# Neural-network predictions for known or invented materials (not calculations)

1. ordered AlAs0.5P0.5 (space group No. 160): ML-r²SCAN elastic modulus c33 162 GPa
2. GaNb4Si3 (space group No. 25): ML-r²SCAN elastic modulus c33 324 GPa
3. Co8Al4ZrY4 (space group No. 174): ML-r²SCAN elastic modulus c33 156 GPa
4. Na2MgAlF7 (space group Imma): ML-r²SCAN elastic modulus c33 138 GPa
5. CoRu4Ir (space group Amm2): ML-r²SCAN elastic modulus c33 575 GPa
6. Pd3CaSi2 (space group No. 74): ML-r²SCAN elastic modulus c33 207 GPa
7. Pd6Sr2Ge (space group No. 164): ML-r²SCAN elastic modulus c33 150 GPa
8. MgSn (space group No. 63): ML-r²SCAN elastic modulus c33 79 GPa
9. Cu2Pd7Sr3 (space group No. 166): ML-r²SCAN elastic modulus c33 172 GPa
10. Zn3CaAu (space group No. 63): ML-r²SCAN elastic modulus c33 102 GPa
11. Ag3CuSr4 (space group No. 25): ML-r²SCAN elastic modulus c33 45 GPa
12. Co2MnScN (space group No. 123): ML-r²SCAN elastic modulus c33 328 GPa